Estimates for ideal, clean interfaces

compound; theory; remark; work of separation [J/m²]
CdBr₂ (0001)/MnPS₃ (001); surrogate r2SCAN+rVV10; -; 0.2
Pt (100)/Au (111); surrogate r2SCAN+rVV10; -; 3.14
PtSe₂ (0001)/tetragonal MoO₂ (101); surrogate r2SCAN+rVV10; -; 0.66
NiSi (111)/Ru (0001); surrogate r2SCAN+rVV10; -; 4.64
FeNi₃ (111)/Rb₂P₃ (111); surrogate r2SCAN+rVV10; this method failed a lab check: work of separation; 1.42
Ca(111) on InTaO4(−111) (wolframite structure); surrogate r2SCAN+rVV10; this method failed a lab check: a work of adhesion's change between two substrates; 3.03
Cu (110)/TiTc (100); surrogate r2SCAN+rVV10; -; 3.81
Pm-3m TiIr3(110) on Fm-3m InTe(111); surrogate r2SCAN+rVV10; -; 2.69
Hf₂Ge (112)/Pd₃B (010); surrogate r2SCAN+rVV10; -; 4.35
hexagonal Co (0001)/SrMg₂Sb₂ (10-11); surrogate r2SCAN+rVV10; this method failed a lab check: work of separation; 1.48
AuSn₄ (001)/Sb (0001); surrogate r2SCAN+rVV10; -; 0.54
ScSe (100)/ZrTe (11-20); surrogate r2SCAN+rVV10; -; 1.14
PdCoO₂ (0001)/CuBS₂ (103); surrogate r2SCAN+rVV10; this method failed a lab check: work of separation; 2.35
P63/mmc C(0001) on F-43m CuI(110); surrogate r2SCAN+rVV10; this method failed a lab check: work of separation; 0.24
Re (10-10)/TiGe₂ (111); surrogate r2SCAN+rVV10; -; 3.72
BaSiF₆ (11-20)/Na₄OI₂ (001); surrogate r2SCAN+rVV10; -; 0.22
TmTl (110)/AlGaN₂ (010) [wurtzite (10-10)]; surrogate r2SCAN+rVV10; this method failed a lab check: work of separation; 2.48
HfC (100)/YGe (010); surrogate r2SCAN+rVV10; -; 1.66
Fe₂B (001)/ThNi₂ (0001); surrogate r2SCAN+rVV10; -; 5.35
I41/amd Sn(101) on Pmmn RuB2(100); surrogate r2SCAN+rVV10; -; 1.92
LaTe (100)/FeNi₃ (110); surrogate r2SCAN+rVV10; -; 2.16
RbLuO₂ (10-14)/Ag₂ZnSiS₄ (010); surrogate r2SCAN+rVV10; -; 0.65
Ta₃AlC₂ (0001)/Ra (100); surrogate r2SCAN+rVV10; -; 1.44
V₃Si (111)/Ca₄Bi₂O (001); surrogate r2SCAN+rVV10; this method failed a lab check: work of separation; 1.38
HoTl (110)/Ti₂AlC (0001); surrogate r2SCAN+rVV10; -; 3.01
Pm-3m VIr3(111) on Pn-3m SiC2N4(111); surrogate r2SCAN+rVV10; this method failed a lab check: work of separation; 1.59
Ru₂Si (100)/LiC (101); surrogate r2SCAN+rVV10; this method failed a lab check: work of separation; 2.15
YIr₂ (100)/NbP (001); surrogate r2SCAN+rVV10; -; 4.14
F-43m GaAs(110) on Pnma SrHfO3(001); surrogate r2SCAN+rVV10; -; 1.35
CaAg (111)/VN (100); surrogate r2SCAN+rVV10; -; 1.4
LaCuO₃ (10-14)/ZrB₁₂ (110); surrogate r2SCAN+rVV10; -; 4.53
CuInO₂ (01-12)/Th₂N₂Te (101); surrogate r2SCAN+rVV10; -; 1.08